# Surrogate-model predictions for known or invented materials (not calculations)

SnGe2O6 (C2/c), interstitial Li
functional: an ML model of the study of a defect (r2SCAN, against HSE06's band edges)
remark: further charges may be stable
energy of formation of the defect with the Fermi energy at the gap centre, in the growth limit that favours it: -1.08 eV

PbO(001) with a Cu(111) overlayer
functional: ML-r2SCAN+rVV10 with HSE06 band edges
Φ$_{Bn}$: 0.68 eV

NaZnSnAs (P212121)
functional: ML-r2SCAN+rVV10
K$_{0}$: 45.1 GPa

Fr3Hg2H9 (P-3m1)
functional: ML-DFT (r2SCAN)
m$_{e}$*: 0.52 m_0